Surrogate-model predictions (not calculations)

When a selenium vacancy in PaScSe4 (space group C2/m) is calculated with ML-DD-RSH-CAM (remark: further charges may be stable), the transition level above valence band (0/-1) is 1.91 eV.

When Mg on Bi's site in Cs3Bi2Br9 (space group P-3m1) is calculated with ML-r²SCAN+rVV10 with HSE06 band edges (remark: further charges may be stable), the transition level above valence band (0/-1) is 1.09 eV.

When a bromine vacancy in zinc bromide (space group I41/acd) is calculated with ML-HSE06 hybrid DFT (remark: further charges may be stable), the transition level above valence band (0/-1) is 3.17 eV.

When an aluminum-on-silicon substitution in SSeSi (space group P21/c) is calculated with ML-r²SCAN+rVV10 with HSE06 band edges (remark: further charges may be stable), the transition level above valence band (0/-1) is 1.01 eV.

When an indium-on-tin substitution in cadmium tin arsenide (space group I-42d) is calculated with ML-r²SCAN with HSE06 band edges (remark: further charges may be stable), the transition level above valence band (0/-1) is 0.01 eV.

We ran ML-HSE06 hybrid DFT on a nitrogen-on-tellurium substitution in BeTe4Zn3 (space group P-43m) (remark: further charges may be stable) and found that its transition level above valence band (0/-1) is 0.10 eV.

We ran ML-r²SCAN with HSE06 band edges on a phosphorus-on-sulfur substitution in zinc sulfide (space group P3m1) (remark: further charges may be stable) and found that its transition level above valence band (0/-1) is 0.95 eV.

When a nitrogen-on-oxygen substitution in B9Lu5O21 (space group P2/c) is calculated with ML-r²SCAN+rVV10 with HSE06 band edges (remark: further charges may be stable), the transition level above valence band (0/-1) is 2.28 eV.

We ran ML-r²SCAN with HSE06 band edges on a zinc-on-osmium substitution in Ac2HgO8Os (space group C2/m) (remark: further charges may be stable) and found that its transition level above valence band (0/-1) is 0.97 eV.

When a selenium-on-germanium antisite defect in germanium diselenide (space group Fdd2) is calculated with ML-HSE06 hybrid DFT (remark: further charges may be stable), the transition level above valence band (0/-1) is 1.79 eV.

When interstitial H in ScCuO2 (space group P63/mmc) is calculated with ML-HSE06 hybrid DFT (remark: further charges may be stable), the transition level above valence band (0/-1) is 2.04 eV.

When a manganese-on-iron substitution in calcium ferrite (space group Cmcm) is calculated with ML-HSE06 hybrid DFT (remark: further charges may be stable), the transition level above valence band (0/-1) is 2.09 eV.